Predictions of a model fitted to DFT:

trigonal In$_2$N in P$\bar{3}$m1, In–N antisite pair, charge: 0 by ML-r²SCAN -> energy to exchange two nearby atoms 3.42 eV
Ba2PdSnO6 in Immm, Pd and Sn on each other's sites, charge: 0 by ML-r2SCAN+U -> energy to exchange two nearby atoms 0.22 eV
tetragonal Ga$_4$C$_2$SeS in I$\bar{4}$, C–S antisite pair, charge: 0 by ML-r²SCAN -> energy to exchange two nearby atoms 2.35 eV
tetragonal Y$_6$Sc$_2$Zn in P4$_2$/mnm, Y–Zn antisite pair, charge: 0 by ML-r²SCAN -> energy to exchange two nearby atoms 1.20 eV
rock-salt rhodium mononitride, Rh–N antisite pair, charge: 0 by ML-r²SCAN -> energy to exchange two nearby atoms 6.28 eV
orthorhombic CuAuVO$_5$ in Cmme, V–Cu antisite pair, charge: 0 by ML-r2SCAN+U -> energy to exchange two nearby atoms 2.94 eV
rhombohedral CaMgS$_2$ in R$\bar{3}$m, Mg–S antisite pair, charge: 0 by ML-r2SCAN+rVV10 -> energy to exchange two nearby atoms 9.01 eV
orthorhombic Ba$_3$Pd$_2$ in Pnnm, Pd–Ba antisite pair, charge: 0 by ML-r²SCAN -> energy to exchange two nearby atoms 3.12 eV
monoclinic NaGa(CO$_3$)$_2$ in P2$_1$/m, C–Na antisite pair, charge: 0 by ML-r²SCAN -> energy to exchange two nearby atoms 4.93 eV
cubic Ta$_4$Al$_3$N in Pm$\bar{3}$m, Al–N antisite pair, charge: 0 by ML-r²SCAN -> energy to exchange two nearby atoms 3.61 eV
orthorhombic Mn$_2$HgS$_3$ in Fdd2, Hg–Mn antisite pair, charge: 0 by ML-r²SCAN -> energy to exchange two nearby atoms 0.14 eV
cubic SnNi in Pm$\bar{3}$m, Ni–Sn antisite pair, charge: 0 by ML-r²SCAN -> energy to exchange two nearby atoms 1.64 eV